# Predictions of a model fitted to DFT for materials that may not exist (not simulated directly)

With ML-DFT-r2SCAN, we obtain for the a-HfO₂–crystalline Al₃V interface, with 7 O/nm² at the interface (remark: a learned potential made the glass; this method failed a lab check) an effective metal work function of 3.5 eV.